ML-r2SCAN with HSE06 band edges gives the Cl_O defect in Ti3GeO8 (C222) (remark: further charges may be stable) a transition level ε(0/+) measured from the VBM of 3.78 eV.
ML-DFT-r2SCAN predicts that TaNb12Rh2W (Imm2) has an estimated band gap of 0.00 eV.
ML-DFT-r2SCAN predicts that Li2SnGeO5 (P4/nmm) has an average electron effective mass of 0.40 m₀.
ML-r2SCANh predicts that Bi2Ti3O9 (I-43m) has a static dielectric constant ε0 of 36.5.